Surrogate-model predictions

Formula, Functional, Remark, Work of separation [J/m²]
Pm-3m TbMg(110) on I4/mmm TiAl3(112), ML-r2SCAN+rVV10, -, 2.1
orthorhombic SrRuO3(010) deposited on tetragonal InBi(001), ML-r2SCAN+rVV10, -, 0.8
cubic Al(111) deposited on orthorhombic BaTiO3(100), ML-r2SCAN+rVV10, this method failed a lab check: work of separation, 1.4
Pm-3m MgPd(110) on Cmc21 Zn2PN3(100), ML-r2SCAN+rVV10, this method failed a lab check: work of separation, 1.5
Ca(111) on Nb2O5(100) (B-type pentoxide structure), ML-r2SCAN+rVV10, this method failed a lab check: a work of adhesion's change between two substrates, 2.3
monoclinic NbTe2(20-1) deposited on cubic Ir(111), ML-r2SCAN+rVV10, -, 1.7
W(110) [Pm-3n] deposited on rhombohedral AlF3(11-20), ML-r2SCAN+rVV10, this method failed a lab check: work of separation, 1.1
P63/mmc Ta2AlC(0001) on P6/mmm MgB2(10-11), ML-r2SCAN+rVV10, -, 4.2
cubic V3Ge(110) deposited on cubic RbCl(100), ML-r2SCAN+rVV10, this method failed a lab check: work of separation, 0.6
hexagonal LaGa2(0001) deposited on orthorhombic OsP2(010), ML-r2SCAN+rVV10, this method failed a lab check: work of separation, 2.6
rhombohedral MoB2(10-11) deposited on cubic Cr(110), ML-r2SCAN+rVV10, -, 4.9
Ibam Ti6Ge5(011) on P21/m Pt6Si5(001), ML-r2SCAN+rVV10, -, 3.6